Estimates, from a fitted model

For each compound: ML-estimated band gap [eV]; ML-estimated thermal conductivity k [W/(m K)]; ML-estimated formation energy [eV/atom]; ML-estimated fusion temperature [kelvin]; ML-estimated Debye temperature [kelvin]
Si0.084Ge0.8465P0.0446Sn0.025 = 0.75, 4.97, 0.00, 897, 347
tetragonal B2 Dy1 I1 O4 (P4/mmm) = 4.1, 3.39, -2.77, 1468, 308
Cs3Sb0.36Bi1.64Cl9 = 3.0, 0.298, -1.61, 932, 144
R3m K6Sb4Pb3Se16 = 1.4, 0.51, -0.65, 832, 146
Br13 Mo6 Rb1 = 2.4, 0.81, -0.90, 741, 130
Hg3 Rb2 Te4 = 1.6, 0.349, -0.57, 876, 116
Cs1.8K0.2NaFeCl6 = 2.3, 1.00, -1.85, 789, 195
Br1 Cd1 H1 = 3.8, 1.19, -0.50, 484, 148
Sc3P3H4O14 = 6.5, 4.38, -2.70, 1238, 555
orthorhombic Cs1 Ge1 La1 Se4 (P212121) = 2.5, 0.68, -1.38, 1221, 159
Cd0.07Ga0.93Se0.1As0.9 = 1.3, 6.9, -0.42, 1347, 313
H1 O2 Tm1 = 5.7, 3.50, -2.92, 1635, 395
Ag2 O8 Pd1 Se2 = 2.1, 1.45, -0.64, 719, 193
HoCd4Y0.6Sc2.4O10 = 3.7, 1.90, -2.73, 1856, 398
Ca3 Fe2 O6 = 2.2, 4.66, -2.61, 1791, 474
Sn0.8Ge0.2As2Se3S3 = 1.7, 1.16, -0.23, 640, 177